Estimates for ideal, clean interfaces

At the ML-r2SCAN+rVV10 level, a Pt<sub>2</sub>Ge(10-11)/LuPd(110) junction shows a work of separation of 3.44 J/m^2. According to ML-r2SCAN+rVV10, the Sr(111)/rhenium diboride-structured ReB<sub>2</sub>(10−10) interface (remark: this method has passed no lab check, and failed one on pairs that react) has a work of separation of 2.54 J/m^2. At the ML-r2SCAN+rVV10 level, a PtSb(10-10)/hexagonal MoTe<sub>2</sub>(0001) junction (remark: this method failed a lab check: work of separation) shows a work of separation of 0.35 J/m^2. At the ML-r2SCAN+rVV10 level, an Ag(111)/Cu<sub>2</sub>SiS<sub>3</sub>(010) junction (remark: this method failed a lab check: work of separation) shows a work of separation of 1 J/m^2. At the ML-r2SCAN+rVV10 level, a V<sub>2</sub>C(010)/AlN(10-10) junction (remark: this method failed a lab check: work of separation) shows a work of separation of 3.61 J/m^2. At the ML-r2SCAN+rVV10 level, a V<sub>3</sub>B<sub>2</sub>(201)/MgAg(110) junction shows a work of separation of 2.83 J/m^2. According to ML-r2SCAN+rVV10, a Pd<sub>5</sub>B<sub>2</sub>(201)/TcP<sub>3</sub>(100) junction (remark: this method failed a lab check: work of separation) has a work of separation of 2.39 J/m^2. At the ML-r2SCAN+rVV10 level, Im-3m Fe(100) on Pbam Bi2Al4O9(001) (remark: this method failed a lab check: work of separation) shows a work of separation of 0.94 J/m^2.